Task: estimate the ML-r2SCAN+rVV10 result for an Os (10$\bar{1}$0) contact to monolayer GaS.
Answer: unrelaxed work of adhesion 1.32 J m⁻²

Q: What does ML-r2SCAN+rVV10 give for a HfN (100) contact to monolayer Bi$_2$Se$_3$?
A: The unrelaxed work of adhesion is 2.18 J m⁻².

Task: estimate the ML-r2SCAN+rVV10 result for a Cu (111) contact to monolayer PtS$_2$.
Answer: unrelaxed work of adhesion 1.34 J m⁻²

Q: What does ML-r2SCAN+rVV10 give for a Ti$_2$CCl$_2$ contact to monolayer ZrNCl?
A: The unrelaxed work of adhesion is 0.23 J m⁻².

Task: estimate the ML-r2SCAN+rVV10 result for a VS$_2$ contact to monolayer SnS$_2$.
Answer: unrelaxed work of adhesion 0.24 J m⁻²

Task: estimate the ML-r2SCAN+rVV10 result for a Cu (100) contact to monolayer BiOBr.
Answer: unrelaxed work of adhesion 0.50 J m⁻²

Q: What does ML-r2SCAN+rVV10 give for a MoSi$_2$ (110) contact to monolayer TiS$_3$?
A: The unrelaxed work of adhesion is 1.65 J m⁻².

Task: estimate the ML-r2SCAN+rVV10 result for a Bi (01$\bar{1}$2) contact to monolayer MoSe$_2$.
Answer: unrelaxed work of adhesion 0.36 J m⁻²

Task: estimate the ML-r2SCAN+rVV10 result for a VS$_2$ contact to monolayer InSe.
Answer: unrelaxed work of adhesion 0.25 J m⁻²

Q: What does ML-r2SCAN+rVV10 give for a Fe (110) contact to monolayer InSe?
A: The unrelaxed work of adhesion is 2.31 J m⁻².

Task: estimate the ML-r2SCAN+rVV10 result for monolayer HfS2 on Sb(0001).
Answer: unrelaxed work of adhesion 0.25 J m⁻²

Task: estimate the ML-r2SCAN+rVV10 result for a Pt$_3$Sn (111) contact to monolayer arsenene.
Answer: unrelaxed work of adhesion 1.51 J m⁻²

Task: estimate the ML-r2SCAN+rVV10 result for a Re (10$\bar{1}$0) contact to monolayer PtSe$_2$.
Answer: unrelaxed work of adhesion 3.55 J m⁻²

Q: What does ML-r2SCAN+rVV10 give for a TiTe$_2$ contact to monolayer InSe?
A: The unrelaxed work of adhesion is 0.25 J m⁻².

Task: estimate the ML-r2SCAN+rVV10 result for monolayer HfSe2 on NiAl(110).
Answer: unrelaxed work of adhesion 0.50 J m⁻²

Task: estimate the ML-r2SCAN+rVV10 result for a NbN (100) contact to monolayer BiOCl.
Answer: unrelaxed work of adhesion 0.79 J m⁻²